Machine-learning estimates, not calculations

Compound	Functional	Work of separation (WoS) [J/m²]
Sn(100)/TiSi2(111) [Fddd] junction	surrogate r²SCAN+rVV10	1.26
Pd(100)/W2C(101) junction	surrogate r²SCAN+rVV10	4.57
I4/mcm V5Si3(101) on Pnnm CuSe2(010)	surrogate r²SCAN+rVV10	3.06
MoP(10-11)/BiTi8O7(010) junction	surrogate r²SCAN+rVV10	2.69